At the ML-r2SCAN level, ZnPO₃F (P-1) shows a hole mass of 4.8 m_e.
According to ML-r2SCAN+rVV10, amorphous Sb49Ti23Se28 (remark: a learned potential made the glass) has a formation energy of -0.34 eV/atom.
At the ML-HSE06 level, BaCaCoF₆ (barium calcium cobalt fluoride) (P-31c) shows a predicted band gap of 5.26 eV.
At the ML-r2SCAN level, Al₂O₃ with a crystalline CdNb overlayer (remark: a learned potential made the glass; this method failed a lab check) shows an effective work function of 3.91 eV.
At the ML-BEEF-vdW, on RPBE's structures level, the (10-10) facet of VSb (vanadium antimonide) (P6₃/mmc) shows an adsorption energy of H by BEEF-vdW of -0.36 eV.
According to ML-r2SCAN, MgZn₃O₄ (magnesium zinc oxide) (P-43m) has an electronic permittivity by r2SCAN of 3.80.
At the ML-r2SCAN level, V₁₂PdSi₃ (vanadium palladium silicide) (Pmmm) shows a plasma frequency of 2.20 eV.
At the ML-r2SCAN with HSE06 band edges level, Bi on Se's site in BaCu2Se2 (Pnma) (remark: further charges may be stable) shows a transition level above valence band (+1/0) of 0.11 eV.